# A fitted model's guesses for possibly hypothetical materials

1. largely disordered BeHf/a-Al2O3 interface, with 4.5 interfacial O atoms per nm²: ML-r²SCAN (remark: a learned potential made the glass; this method failed a lab check) effective work function 3.49 eV
2. NbB on top of diamond(110): ML-r2SCAN with HSE06 band edges (remark: this method failed a lab check) n-type SBH 4.34 eV
3. Sr3ZnSb2O9 (Cmmm): ML-r²SCAN static dielectric constant κ 24.9
4. Rh2CoC2 (P4/mbm): ML-r²SCAN Drude plasma frequency 3.74 eV
5. Bi2GeO5 (P21/c), Bi and Ge on each other's sites, charge: 0: ML-r²SCAN formation energy of a close antisite pair 2.12 eV
6. film of Os(0001) on K-terminated KMgF3(001): ML-r2SCAN+rVV10 with HSE06 band edges n-type SBH 6.05 eV
7. Sb4O4BrF3 (Pc): ML-r2SCAN+rVV10 electron effective mass 1.07 mₑ
8. AgInS2 (I-42d), Pt on In's site, in the growth that favours it most: ML-r2SCAN with HSE06 band edges (remark: further charges may be stable) defect formation energy E^f for a mid-gap Fermi level 2.15 eV
9. DyRhTh (Pnma), (001) face: ML-r²SCAN r²SCAN adsorption energy of H2O -0.91 eV
10. monolayer ZrSe2 on In(101): ML-r2SCAN+rVV10 with HSE06 band edges (remark: this method failed a lab check) n-type SBH 0.21 eV
11. Ni4Pd (Fd-3m): ML-r²SCAN (remark: without LO-TO splitting) highest-frequency Γ mode without LO–TO splitting 280 cm^-1
12. Ta6V6Fe2Ge3W (Cm), (110) face: ML-r²SCAN E_vac − E_F 4.11 eV
13. BiOCl monolayer in contact with Sn(100): ML-r2SCAN+rVV10 unrelaxed W_sep 0.27 J/m2
14. Zr2Sc3TiIn4Te4S8 (R-3m): ML-r2SCAN+D4 compression modulus 37.6 GPa
15. Gd3Si5 on top of c-BN(001): ML-r²SCAN interfacial energy 3.13 J/m2
16. orthorhombic KO(110) grown on orthorhombic LaScO3(100): ML-r2SCAN+rVV10 with HSE06 band edges VBO (KO relative to LaScO3) 0.96 eV
17. Ba3InCo3Bi2O12 (R-3), neutral Ba vacancy, Ba-rich: ML-r²SCAN formation enthalpy 8.16 eV
18. melt-quenched amorphous Ge0.44Te0.25S0.21Sn0.1: ML-r²SCAN (remark: a learned potential made the glass) ε(0) 31.2
19. LaPtGa (Pnma), (210) face: ML-r²SCAN E_vac − E_F 3.15 eV
20. SnS monolayer in contact with AuIn2(111): ML-r2SCAN+rVV10 unrelaxed W_sep 0.59 J/m2
21. melt-quenched amorphous Al0.85Hf0.12Zr0.03O1.57: ML-r2SCAN with HSE06's shift (remark: a learned potential made the glass; this method failed a lab check) predicted optical band gap E_g from the Tauc plot 5.86 eV
22. melt-quenched amorphous Se0.33Sb0.31As0.13Te0.13Ge0.1: ML-r2SCAN+D3 (remark: a learned potential made the glass) predicted energy gap excluding band tails 1.22 eV
23. P2/c NiWO4(120) on Pm-3m TlCl(110): ML-r2SCAN+rVV10 with HSE06 band edges VBO (NiWO4 relative to TlCl) -1.13 eV
24. NiVTcO7 (R-3), Tc and Ni on each other's sites, charge: 0: ML-r2SCAN+U formation energy of a close antisite pair 4.16 eV
25. In0.8125Ga0.1875As/InAs on InP(001): ML-HSE06 + SOC (remark: this method failed a lab check) VBO (In0.8125Ga0.1875As relative to InAs) -0.05 eV
26. Na2LiSb (P63/mmc), (0001) surface: ML-r2SCAN+rVV10 E_vac − E_VBM 2.55 eV
27. NpPt2Ge2 (I4/mmm): ML-r²SCAN E_f -0.76 eV atom⁻¹
28. orthorhombic perovskite PrRhO3: ML-HSE06 (remark: 4f levels left out) predicted electronic band gap 2.20 eV
29. In0.1875Al0.125Ga0.6875As0.625P0.375/Al0.5Ga0.5As0.5P0.5 heterojunction, coherently strained to (110)-oriented GaAs: ML-HSE06 + SOC (remark: this method failed a lab check) CBO (Al0.5Ga0.5As0.5P0.5 relative to In0.1875Al0.125Ga0.6875As0.625P0.375) 0.09 eV
30. MnVAsO6 (P-31c): ML-r2SCAN+U electron effective mass 1.24 mₑ
31. crystalline Ag3Pt on amorphous Al2O3 with 4.5 O/nm² between them: ML-r²SCAN (remark: a learned potential made the glass) rigid work of separation 2.20 J/m2
32. Sr3CaO4 (P-62m), evaluated at temperature T = 300 K: ML-r²SCAN lattice thermal conductivity without isotope scattering 5.7 W m⁻¹ K⁻¹